Machine-learning estimates, not calculations

zinc-blende GaSb, single La atom replacing Ga with a single Cl atom replacing Sb as its nearest neighbour / ML-HSE06 (remark: shallow levels aren't counted) / +1/0 transition level relative to the CBM (downward): 0.42 eV